- Ni1 Th1 (#63): ML-r²SCAN reflectivity at the dip wavelength 53.5 %
- Co3 Ge1 V2 (#164): ML-r²SCAN reflectivity at the dip wavelength 53.2 %
- HfZrIr (I4mm): ML-r²SCAN reflectivity at the dip wavelength 49.5 %
- Bi2 S4 Sb1 (#122): ML-r²SCAN reflectivity at the dip wavelength 35.0 %
- Au3 Mg4 (#148): ML-r²SCAN reflectivity at the dip wavelength 75.4 %
- Cu1 In3 Ni2 Zn3 (#189): ML-r²SCAN reflectivity at the dip wavelength 56.3 %
- Ag1 Zn3 (#59): ML-r²SCAN reflectivity at the dip wavelength 54.8 %
- La2 Pd1 Rh1 (#166): ML-r²SCAN reflectivity at the dip wavelength 45.5 %
- PdPtZn6 (P-43n): ML-r²SCAN reflectivity at the dip wavelength 44.9 %
- Hf2 Sb6 Sr3 Zr1 (#12): ML-r²SCAN reflectivity at the dip wavelength 31.2 %
- Al3 Cu1 In3 Ni2 (#189): ML-r²SCAN reflectivity at the dip wavelength 60.8 %
- La1 Pd2 Si2 (#139): ML-r²SCAN reflectivity at the dip wavelength 34.4 %